Learned estimates of DFT results for materials that may not exist (not calculations)

At the ML-r2SCAN with hybrid band edges level, an indium arsenide channel with an a-La₂Si₂O₇ dielectric (remark: a learned potential made the glass; this method failed a lab check) shows an electron injection barrier of 4.1 eV.
At the ML-r2SCAN with hybrid band edges level, amorphous Al0.5Si0.5N1.17 on Ge (remark: a learned potential made the glass; this method failed a lab check) shows an electron injection barrier of 2.1 eV.
According to ML-r2SCAN with hybrid band edges, a gallium nitride channel with an a-Lu₀.₆La₀.₄O₁.₅ dielectric (remark: a learned potential made the glass; this method failed a lab check) has an electron injection barrier of 1.6 eV.
According to ML-r2SCAN with hybrid band edges, a 4H-SiC channel with an a-Ga₀.₈Sn₀.₂O₁.₆ dielectric (remark: a learned potential made the glass; this method failed a lab check) has an electron injection barrier of -1.5 eV.
According to ML-r2SCAN with hybrid band edges, amorphous Nb2Zr2O9 on monolayer WSe2 (remark: a learned potential made the glass; this method failed a lab check) has an electron injection barrier of 0.0 eV.
At the ML-r2SCAN with hybrid band edges level, a monolayer molybdenum disulfide channel with an a-Sn₀.₆Zr₀.₄O₂ dielectric (remark: a learned potential made the glass; this method failed a lab check) shows an electron injection barrier of -0.2 eV.
According to ML-r2SCAN with hybrid band edges, a monolayer tungsten disulfide channel with an a-Al₀.₇La₀.₃O₁.₅ dielectric (remark: a learned potential made the glass; this method failed a lab check) has an electron injection barrier of 2.7 eV.
At the ML-r2SCAN with hybrid band edges level, a gallium nitride channel with an a-Si₀.₆Ti₀.₄S₂ dielectric (remark: a learned potential made the glass; this method failed a lab check) shows an electron injection barrier of 1.3 eV.
At the ML-r2SCAN with hybrid band edges level, a SiGe channel with an a-Zr₀.₉P₀.₁O₁.₄₉N₀.₃₇ dielectric (remark: a learned potential made the glass; this method failed a lab check) shows an electron injection barrier of 1.3 eV.
At the ML-r2SCAN with hybrid band edges level, a gallium antimonide channel with an a-Hf₀.₈Si₀.₂O₁.₇₁N₀.₁₉ dielectric (remark: a learned potential made the glass; this method failed a lab check) shows an electron injection barrier of 2.3 eV.
According to ML-r2SCAN with hybrid band edges, a silicon channel with an a-Al₀.₇La₀.₃O₁.₅ dielectric (remark: a learned potential made the glass; this method failed a lab check) has an electron injection barrier of 1.8 eV.
According to ML-r2SCAN with hybrid band edges, amorphous Y0.7Dy0.3O1.5 on Si (remark: a learned potential made the glass; this method failed a lab check; 4f levels left out) has an electron injection barrier of 1.6 eV.
At the ML-r2SCAN with hybrid band edges level, an InAlAs₂ channel with an a-Si₀.₇Zr₀.₃O₂ dielectric (remark: a learned potential made the glass; this method failed a lab check) shows an electron injection barrier of 2.6 eV.
At the ML-r2SCAN with hybrid band edges level, a gallium nitride channel with an a-Y₀.₆Zr₀.₄O₁.₇ dielectric (remark: a learned potential made the glass; this method failed a lab check) shows an electron injection barrier of 1.5 eV.
At the ML-r2SCAN with hybrid band edges level, a monolayer molybdenum ditelluride channel with an a-Zr₀.₉Sr₀.₁O₁.₉ dielectric (remark: a learned potential made the glass; this method failed a lab check) shows an electron injection barrier of 1.7 eV.
According to ML-r2SCAN with hybrid band edges, a 4H-SiC channel with an a-Si₀.₇B₀.₃O₁.₈₅ dielectric (remark: a learned potential made the glass; this method failed a lab check) has an electron injection barrier of 3.4 eV.
At the ML-r2SCAN with hybrid band edges, after melting in r2SCAN level, a germanium channel with an a-La₀.₆Si₀.₄O₁.₂₄N₀.₃₁ dielectric (remark: this method failed a lab check) shows an electron injection barrier of 2.8 eV.
According to ML-r2SCAN with hybrid band edges, amorphous Hf0.8Zr0.2O2 on monolayer WS2 (remark: a learned potential made the glass; this method failed a lab check) has an electron injection barrier of 1.8 eV.
According to ML-r2SCAN with hybrid band edges, a 4H-SiC channel with an a-La₀.₆Si₀.₄O₁.₄₆N₀.₁₆ dielectric (remark: a learned potential made the glass; this method failed a lab check) has an electron injection barrier of 1.4 eV.
According to ML-r2SCAN with hybrid band edges, amorphous Y0.7Er0.3O1.5 on monolayer WSe2 (remark: a learned potential made the glass; this method failed a lab check; 4f levels left out) has an electron injection barrier of 2.7 eV.
According to ML-r2SCAN with hybrid band edges, amorphous Tb2O3 on monolayer WS2 (remark: a learned potential made the glass; this method failed a lab check; 4f levels left out) has an electron injection barrier of 2.9 eV.
According to ML-r2SCAN with hybrid band edges, a 4H-SiC channel with an a-LuLaO₃ dielectric (remark: a learned potential made the glass; this method failed a lab check) has an electron injection barrier of 0.1 eV.
According to ML-r2SCAN with hybrid band edges, a gallium nitride channel with an a-Be₂B₂S₅ dielectric (remark: a learned potential made the glass; this method failed a lab check) has an electron injection barrier of 2.2 eV.
At the ML-r2SCAN with hybrid band edges level, an InGaP₂ channel with an a-B₀.₇Dy₀.₃O₁.₅ dielectric (remark: a learned potential made the glass; this method failed a lab check; 4f levels left out) shows an electron injection barrier of 3.2 eV.
At the ML-r2SCAN with hybrid band edges level, a gallium arsenide channel with an a-Nb₀.₉Si₀.₁O₂.₄₅ dielectric (remark: a learned potential made the glass; this method failed a lab check) shows an electron injection barrier of 0.6 eV.
At the ML-r2SCAN with hybrid band edges level, a 4H-SiC channel with an a-Sc₂Ba₂O₅ dielectric (remark: a learned potential made the glass; this method failed a lab check) shows an electron injection barrier of 0.2 eV.
At the ML-r2SCAN with hybrid band edges level, an In₂AsP channel with an a-TiO₂ dielectric (remark: a learned potential made the glass; this method failed a lab check) shows an electron injection barrier of 1.5 eV.
At the ML-r2SCAN with hybrid band edges level, a SiGe₃ channel with an a-Ti₀.₉Ba₀.₁O₁.₆₃Sb₀.₁₈ dielectric (remark: a learned potential made the glass; this method failed a lab check) shows an electron injection barrier of 1.0 eV.
At the ML-r2SCAN with hybrid band edges level, a 4H-SiC channel with an a-GeO dielectric (remark: a learned potential made the glass; this method failed a lab check) shows an electron injection barrier of 0.5 eV.
At the ML-r2SCAN with hybrid band edges level, a silicon channel with an a-B₂Ti₂O₇ dielectric (remark: a learned potential made the glass; this method failed a lab check) shows an electron injection barrier of 0.7 eV.
At the ML-r2SCAN with hybrid band edges level, amorphous Ti0.7Ga0.3O1.85 on 4H-SiC (remark: a learned potential made the glass; this method failed a lab check) shows an electron injection barrier of -0.2 eV.
At the ML-r2SCAN with hybrid band edges level, an indium arsenide channel with an a-Al₀.₇Si₀.₃O₁.₆₅ dielectric (remark: a learned potential made the glass; this method failed a lab check) shows an electron injection barrier of 4.2 eV.